# A fitted model's guesses for real and hypothetical materials (not simulated directly)

- As4S4 (P21/c), P on S's site: an ML model of the study of a defect (r²SCAN+rVV10, against HSE06's band edges) (remark: further charges may be stable) defect's formation energy in mid-gap, under the growth that favours it 1.1 eV